monoclinic FeRb4Te5 (C2/c) was studied in ML-r2SCAN+rVV10, where its estimated band gap equals 0.50 eV.

Within ML-r2SCAN+rVV10 with HSE06 band edges, Bi(0001) on top of CaTiO3(100) is found to have a φ_Bn of 0.49 eV.

Within ML-HSE06, cubic Ac5CrSeTe9 (Fm-3m) is found to have an estimated band gap of 0.00 eV.

Within ML-LDA, the hexagonal CN3Ta4(10-11) surface (P-6m2) is found to have a surface energy γ of 3.30 J m-2.

AgMg(110) on top of Y2SiO5(001) was studied in ML-r2SCAN+rVV10 (remark: this method failed a lab check), where its ideal work of separation equals 1.10 J m-2.

Na3AgO2(112) [Ibam] on top of GaAs(110) [F-43m] was studied in ML-r2SCAN+rVV10 with HSE06 band edges, where its valence band offset E_v(Na3AgO2) − E_v(GaAs) equals -0.38 eV.

Within an ML model of the study of adsorption in HSE06+D4 (starting from r2SCAN's structures), the hexagonal FO12Pb5Ta3(21-30) surface (P63/m) is found to have an energy change on hydrogen adsorption using the HSE06 hybrid functional with Grimme's D4 dispersion of 0.77 eV.

monoclinic ordered Cs0.75K2Rb0.25AlCl6 (P21/m) was studied in ML-r²SCAN, where its valence-band hole effective mass equals 11.3 mₑ.